# Surrogate-model predictions for materials that may not exist (not simulated directly)

We ran ML-r²SCAN+rVV10 on the vanadium diselenide/single-layer α-In2Se3 (tetrahedral indium down) contact and found that its unrelaxed separation energy per unit area is 0.24 J m⁻².

We ran ML-DD-r²SCANH with spin-orbit coupling on Sr2ZnO2Se (R3m) and found that its estimated bandgap energy is 4.17 eV.

We ran ML-r2SCAN meta-GGA on rhenium monosilicide on top of amorphous hafnium oxide (remark: a learned potential made the glass; this method failed a lab check) and found that its Φm,eff is 3.94 eV.

When the (110) surface of Sr4AlZn13Au4 (I4/mmm) is calculated with ML-r2SCAN meta-GGA, the work function φ is 3.40 eV.

We ran ML-r²SCAN+rVV10 on the iridium oxide (110)/single-layer tin monoxide contact and found that its unrelaxed separation energy per unit area is 2.11 J m⁻².

We ran ML-r²SCAN on a learned potential's paths on Ga migration by the interstitial mechanism in Ca2PdGa2 (C2/m) (path: the easiest) and found that its migration barrier is 0.51 eV.

We ran ML-r2SCAN meta-GGA on MoTi2C2 (R-3m) and found that its plasma energy ħω_p is 3.61 eV.

We ran ML-r²SCAN+rVV10 on the vanadium ditelluride/single-layer bismuth oxybromide contact and found that its unrelaxed separation energy per unit area is 0.23 J m⁻².

When the Mn3V4Ga4Si (310) surface (I2_13) is calculated with ML-r2SCAN meta-GGA, the work function φ is 4.26 eV.

When crystalline HfTi on amorphous HfO2 is calculated with ML-r2SCAN meta-GGA (remark: a learned potential made the glass), the unrelaxed interfacial separation energy per unit area is 4.27 J m⁻².

When ordered Rb0.5K0.5Cl2 (P2_1/c) is calculated with ML-r²SCAN+rVV10, the effective hole mass is 7.4 m₀.

We ran an ML model of the study of a defect (r²SCAN, against HSE06's band edges) on Hf-site Al in hafnia (P2_1/c) (remark: further charges may be stable) and found that its mid-gap defect formation energy in the most favourable chemical-potential limit is 1.14 eV.

We ran ML-DD-RSH-CAM on N vacancy in CaTiN2 (I41/amd) (remark: further charges may be stable) and found that its (+/0) donor level above the valence band is 1.05 eV.

We ran ML-r2SCAN meta-GGA on Sc2Fe2Zn3 (C2/m) and found that its plasma energy ħω_p is 3.14 eV.

We ran ML-r2SCAN meta-GGA on delta-potassium hexafluoroaluminate (remark: without LO-TO splitting) and found that its highest optical phonon frequency at Γ is 635 cm⁻¹.

We ran ML-r²SCAN+U on CrAs3O8 (Cm) and found that its effective hole mass is 6.3 m₀.